Within ML-DFT (r2SCAN), a crystalline W3Zn electrode on a-Al2O3, with 7 O/nm² at the interface (remark: a learned potential made the glass; this method failed a lab check) is found to have an eWF of 4.84 eV. Within ML-DFT (r2SCAN), a crystalline ZrNbN2 electrode on a-HfO2, with 2 O/nm² at the interface (remark: a learned potential made the glass; this method failed a lab check) is found to have an eWF of 4.15 eV. Tl3Ti on amorphous Al2O3 was studied in ML-DFT (r2SCAN) (remark: a learned potential made the glass; this method failed a lab check), where its eWF equals 3.77 eV. a Hf3Re electrode on a-HfO2 was studied in ML-DFT (r2SCAN) (remark: a learned potential made the glass; this method failed a lab check), where its eWF equals 3.47 eV. Within ML-DFT (r2SCAN), Ru3Ti on amorphous HfO2 (remark: a learned potential made the glass; this method failed a lab check) is found to have an eWF of 4.16 eV. Within ML-DFT (r2SCAN), a Rh3Al electrode on a-HfO2, with 2 O/nm² at the interface (remark: a learned potential made the glass; this method failed a lab check) is found to have an eWF of 4.73 eV. Within ML-DFT (r2SCAN), RhY on amorphous Al2O3 (remark: a learned potential made the glass; this method failed a lab check) is found to have an eWF of 3.48 eV. Within ML-DFT (r2SCAN), Ru3Bi on amorphous ZrO2 with 2 O/nm² between them (remark: a learned potential made the glass; this method failed a lab check) is found to have an eWF of 4.63 eV. a crystalline Cu electrode on a-ZrO2, with 2 O/nm² at the interface was studied in ML-DFT (r2SCAN) (remark: a learned potential made the glass; this method failed a lab check), where its eWF equals 4.78 eV. Within ML-DFT (r2SCAN), a crystalline W3Lu electrode on a-HfO2, with 4.5 O/nm² at the interface (remark: a learned potential made the glass; this method failed a lab check) is found to have an eWF of 3.77 eV. Within ML-DFT (r2SCAN), crystalline MoZn on amorphous HfO2 with 7 O/nm² between them (remark: a learned potential made the glass; this method failed a lab check) is found to have an eWF of 4.87 eV. a crystalline TaAlN2 electrode on a-Al2O3 was studied in ML-DFT (r2SCAN) (remark: a learned potential made the glass; this method failed a lab check), where its eWF equals 4.03 eV. Within ML-DFT (r2SCAN), MnSi on amorphous Al2O3 (remark: a learned potential made the glass; this method failed a lab check) is found to have an eWF of 4.30 eV. a Pt3Cd electrode on a-Al2O3 was studied in ML-DFT (r2SCAN) (remark: a learned potential made the glass; this method failed a lab check), where its eWF equals 4.73 eV. Within ML-DFT (r2SCAN), a crystalline W3SiC4 electrode on a-HfO2 (remark: a learned potential made the glass; this method failed a lab check) is found to have an eWF of 4.22 eV. Within ML-DFT (r2SCAN), a PdV electrode on a-Al2O3 (remark: a learned potential made the glass; this method failed a lab check) is found to have an eWF of 4.39 eV. Al3Zr on amorphous ZrO2 was studied in ML-DFT (r2SCAN) (remark: a learned potential made the glass; this method failed a lab check), where its eWF equals 3.69 eV. HfRu on amorphous Al2O3 was studied in ML-DFT (r2SCAN) (remark: a learned potential made the glass; this method failed a lab check), where its eWF equals 3.80 eV. Within ML-DFT (r2SCAN), a CoIr electrode on a-ZrO2 (remark: a learned potential made the glass; this method failed a lab check) is found to have an eWF of 4.73 eV. Within ML-DFT (r2SCAN), a crystalline Ti3ScN4 electrode on a-Al2O3 (remark: a learned potential made the glass; this method failed a lab check) is found to have an eWF of 3.36 eV. Within ML-DFT (r2SCAN), a Zr3Si electrode on a-HfO2 (remark: a learned potential made the glass; this method failed a lab check) is found to have an eWF of 3.51 eV. a largely disordered Tl3Ni electrode on a-SiO2 was studied in ML-DFT (r2SCAN) (remark: a learned potential made the glass; this method failed a lab check), where its eWF equals 3.69 eV. Within ML-DFT (r2SCAN), a Mo3Pt electrode on a-SiO2 (remark: a learned potential made the glass; this method failed a lab check) is found to have an eWF of 4.27 eV. an OsRh electrode on a-ZrO2 was studied in ML-DFT (r2SCAN) (remark: a learned potential made the glass; this method failed a lab check), where its eWF equals 4.64 eV.